compound & space group & functional & m*$_{DOS}$ (electrons) [m_e] \\
\hline
C$_{24}$H$_{16}$Co$_{2}$N$_{18}$ & #2 & ML-r2SCAN+rVV10 & 10 \\
C$_{4}$H$_{14}$Br$_{4}$CoF$_{2}$ & #217 & ML-r2SCAN+rVV10 & 19 \\
BaGe(AsO$_{4}$)$_{2}$ & #2 & ML-r2SCAN & 0.5 \\
RbTlSiSe3 & C2/m & ML-r2SCAN+rVV10 & 1.3 \\
CsK$_{2}$Ga$_{9}$ & #119 & ML-r2SCAN & 0.8 \\
SrBe3SnN4 & Cm & ML-r2SCAN & 0.4 \\
CsYO2 & C2/c & ML-r2SCAN & 0.6 \\
Fr$_{2}$Rb$_{3}$H$_{5}$ & #12 & ML-r2SCAN+rVV10 & 0.8 \\
C$_{10}$H$_{12}$ClNO & #2 & ML-r2SCAN+rVV10 & 6 \\
CaSrO2 & Pmmn & ML-r2SCAN+U & 1.0 \\
KBaCoO$_{3}$ & #12 & ML-r2SCAN & 15 \\
Zn$_{13}$Te$_{10}$Se$_{3}$ & #216 & ML-r2SCAN+rVV10 & 0.13 \\